Neither calculated nor measured, every value below is a machine-learned model's estimate of what the named method would find. Some random noise has been added.

We consider germanium containing interstitial Zr attached to a vacancy with four S on neighbouring lattice sites (remark: all defects neutral), for which the ML-HSE06 interstitial trapping energy is 2.8 eV.
ML-r2SCAN+rVV10 predicts the relaxed work of separation (cost per unit area of detaching the film, with the impurity on the more favourable face) for TiN(001) on LiTaO3(11-20) (lithium niobate structure) with N at an areal density of 3.7 nm^-2 where the two meet (remark: this method failed a lab check: a work of adhesion's change between two substrates) to be about 2.6 J/m².
Within the ML-HSE06 approximation, the defect-pair binding energy (all species neutral, positive for attraction) for an extra Ni atom between lattice sites immediately neighbouring a single vanadium atom replacing Si in SiGe takes the value about 1.1 eV.
The ML-HSE06 result for the pair binding energy (energy of the isolated neutral defects minus that of the neutral pair) of the nearest-neighbour configuration of Au on the Si sublattice and a single F interstitial in Si (Fd-3m) is 1.0 eV.
The value we adopt for the ML-HSE06 pair binding energy of Sc2O3 with an interstitial Ru atom sitting right next to substitutional Si on the O site (remark: all defects neutral) is 3.8 eV.
Turning to a monovacancy with two Be substituted in its first shell in Si (Fd-3m) with an extra Ru atom between lattice sites attached, the ML-HSE06 capture energy (drop in energy on adding one neutral interstitial to the neutral cluster) amounts to about 2.4 eV.
Within the ML-HSE06 approximation, the binding energy for a defect pair in ZnS with one Au atom in an interstitial position next to a single vanadium interstitial (remark: all defects neutral) takes the value about 1.3 eV.
The ML-r2SCAN result for the segregation energy (best interface site versus semiconductor bulk, negative values favour pile-up) of an extra H atom between lattice sites in the interfacial region of V3Ge (relaxed from COD 1538974)/Si(001) (remark: an idealized interface) is about -0.7 eV.
Going by ML-r2SCAN+rVV10, the work of adhesion (energy per area to part the interface into relaxed surfaces, leaving the impurity where the energy is lower) for the Pd(001)/ζ-Fe2N-type W2C(111) interface after the addition of F at an areal density of 7.1 nm^-2 (remark: this method has passed no lab check, and failed one on pairs that react) should be 0.9 J/m².
If ML-r2SCAN is used for an extra Cl atom between lattice sites in the interfacial region of HfNi2Si2/Si(001) (remark: an idealized interface), the resulting segregation energy (minimum dopant energy over interface sites minus its energy within the semiconductor) is -3.6 eV.
For La2O3(0001) (A-type sesquioxide structure) covered first with 0.38 ML of N and then with Pt(111) (remark: not checked against measurements), the ML-r2SCAN relaxed work of separation (cost per unit area of detaching the film, with the impurity on the more favourable face) is about 0.75 J/m2.
The association energy (energy released on pairing, with all species neutral) that ML-HSE06 assigns to substitutional Be and an interstitial W atom in adjacent positions in the Si lattice is 2.5 eV.
Estimated binding energy for substitutional S paired with the Ni_i defect at nearest-neighbour distance in Si (Fd-3m) (remark: all defects neutral) (ML-HSE06): 1.1 eV.
